Estimated by a model fitted to DFT

orthorhombic LaCrO3 (110)/trigonal GeO2 (10-10) junction
functional: ML-r²SCAN+rVV10
work of separation: 2.5 J/m^2